Estimates, from a fitted model

# ML-estimated volume per atom [Å³]; ML-estimated highest phonon frequency [THz]
Rb2NaAlP2: 27.4 12.4
Ag5 Yb1: 19.80 5.53
Ag3 Ca1 Cs2 O11 P3: 15.84 33.4
Al2I3: 37.8 13.0
LiC2O2N2H4I: 12.77 96.6
As3 Cd3 Cl3 O10 Zr2: 16.57 22.9
Bi6 Cl7 O14 Pr3 S2: 18.18 25.6
Cl4 In1 Li1: 24.8 11.2
ZrSi3AsOsW5: 14.99 13.1
Co1 Mg1 Pt1: 14.70 8.80
H₈AgC₂S₂ClN₄ [C2/c, monoclinic]: 12.15 101
C₆H₁₄Li₂O₁₀Te₃: 11.35 94.4
DyZnOSe: 17.91 15.0
Ce1 O6 Ru1 Sr2: 13.96 22.0
F1 Ni2 Zn1 [Fm3̄m, cubic]: 10.95 9.26
Zr3Br2Eu4: 30.9 4.71
Fe2 S6 W1: 18.70 13.6
Eu1 Ga3: 21.4 6.22
Co1 Li2 O8 P2 Sr1: 11.53 35.6
Be4 Bi12 Cr4 Cs1 O28: 13.93 27.1
Cl3 Nd3 Si1: 27.5 9.17
TbNi3B: 12.45 16.4
Gd₀.₉Ce₀.₁P: 23.8 8.83
Al3 Na8 P6 Rb1: 23.1 12.8